formula & space group & system & functional & remark & result \\
\hline
K3NaZr2Te6 & C2/m & - & ML-r2SCAN+rVV10 & - & effective mass of holes 0.52 m0 \\
cubic SnN2 & No. 205 & hydrogen at an interstitial site (H_i) & ML-HSE06 & further charges may be stable & charge-state transition level (0/+1) referenced to the VBM 1.51 eV \\
orthorhombic Mg2CdAs2 & No. 51 & substitutional silicon on the arsenic site (SiAs) & ML-HSE06 & further charges may be stable & charge-state transition level (−1/0) referenced to the VBM 0.13 eV \\
trigonal Ac2O3(0001)/tetragonal BaTiO3(110) stack & - & - & ML-r2SCAN+rVV10 with HSE06 band edges & - & valence band offset of Ac2O3 with respect to BaTiO3 0.48 eV \\
Nb6C5 deposited on CdS(10-10) & - & - & ML-r²SCAN & - & interface energy 0.72 J m-2 \\
monoclinic dititanium nitride (Ti2N) & No. 6 & (10-1) face & ML-r²SCAN & - & E_surf 2.53 J m-2 \\
melt-quenched amorphous Si0.73Ti0.2La0.07O1.579N0.257 & - & - & ML-r²SCAN & a learned potential made the glass & per-atom formation energy -2.70 eV atom⁻¹ \\
tetragonal NbGaSi & No. 141 & - & ML-r²SCAN & - & shear modulus 112 GPa \\